Crystal, Symmetry, System, Theory, Remark, Result
Tm₂Zr₂O₅Se₂, I4/mmm, -, ML-r2SCAN meta-GGA, without LO-TO splitting, ω_max(Γ) 860 cm-1
elemental bismuth (Bi), C2/m, isolated Sr impurity, ML-r²SCAN+rVV10, -, solution energy referenced to the solute's elemental chemical potential -1.6 eV
cubic ZnTe(110)/orthorhombic Ca₃SiO(110), -, -, ML-r²SCAN+rVV10 with HSE06 band edges, -, ΔEv (ZnTe relative to Ca₃SiO) -1.3 eV
aluminium nitride (AlN), P6₃mc, "neutral aluminum vacancy, Al-rich", ML-r²SCAN+rVV10, -, ΔEf 9.9 eV
Sc-Zn-Ga compound Sc₃ZnGa₂, P-3m1, -, ML-r2SCAN meta-GGA, -, ΔEf -0.6 eV per atom
Rb2LiPS4, P-1, -, ML-r2SCAN meta-GGA, -, εs 7
4H SiC(10-10) on F-43m GaSb(110), -, -, ML-r²SCAN+rVV10, this method failed a lab check, work of separation 1.9 J/m²
Y₄KAsS₈, R3m, -, ML-r²SCAN and r²SCAN+rVV10, -, high-frequency dielectric constant ε∞ 5.4
"TiO₂–ZrO₂ glass (76 mol% TiO₂, 24 mol% ZrO₂)", -, -, ML-r²SCAN+rVV10, a learned potential made the glass, modulus of elasticity 129 GPa
monolayer SnS2 on ZrSiS, -, -, ML-r²SCAN+rVV10 with HSE06 band edges, this method failed a lab check, φBn 0.3 eV
molybdenum nitride (Mo₄N₃), C2/m, -, ML-r2SCAN meta-GGA, -, compression modulus 330 GPa
amorphous Hf46Si40Al14 oxide, -, -, ML-r2SCAN meta-GGA, a learned potential made the glass, zero-frequency dielectric constant 10
fcc copper, -, (111) facet, ML-r2SCAN meta-GGA, -, specific surface energy 1.6 J/m²
Ag-Zn-Ga compound Ag₂Zn₅Ga₅, C2/m, -, ML-r2SCAN meta-GGA, -, compression modulus 77 GPa
Ga₅₀As₁₂Te₁₁Se₂₇ glass (at.%), -, -, ML-r²SCAN+D3, a learned potential made the glass, energy of formation -0.4 eV per atom
W9TeO30, P21, -, ML-HSE06 hybrid DFT, -, estimated E_gap 2.8 eV
(Ta₂O₅)₀.₆₁₃(CaO)₀.₃₈₇ glass, -, -, ML-r²SCAN with HSE06's shift, a learned potential made the glass; this method failed a lab check, estimated Tauc optical gap 4.8 eV
(ZrO₂)₀.₅₈₂(Al₂O₃)₀.₂₂(La₂O₃)₀.₁₉₉ glass, -, -, ML-r²SCAN with HSE06's shift, a learned potential made the glass; this method failed a lab check, estimated Tauc optical gap 5.4 eV
orthorhombic MoO₃(100) deposited on orthorhombic Nb₃B₄(101), -, -, ML-r²SCAN+rVV10, this method failed a lab check, work of separation 2.8 J/m²
yttrium titanium nitride (Y₂TiN₂), R-3m, (0001) facet, ML-r2SCAN meta-GGA, -, work function Φ 4.0 eV
Si-terminated X1 oxyorthosilicate-type La₂SiO₅(010)/Bi(0001) interface, -, -, ML-r²SCAN+rVV10 with HSE06 band edges, -, φBn 2.6 eV
Cr-Cu-Ga compound CrCuGa₂, Cmcm, -, ML-r2SCAN meta-GGA, -, unscreened plasma frequency 3.5 eV
P63/mmc Ti2GaN(0001) on P-3m1 BaMg2P2(0001), -, -, ML-r²SCAN+rVV10 with HSE06 band edges, this method failed a lab check, φBn 0.0 eV
lithium neptunium plutonium selenide (Li₃NpPu₂Se₆), C2/m, -, ML-r2SCAN meta-GGA, -, compression modulus 43 GPa